1. C₇H₁₇NO₂Ti [P2₁]: ML-r2SCAN+rVV10 electron effective mass m* 25.4 mₑ
2. Zn₆Pt₂Ir [I4̄2m]: ML-r2SCAN meta-GGA unscreened plasma frequency 5.28 eV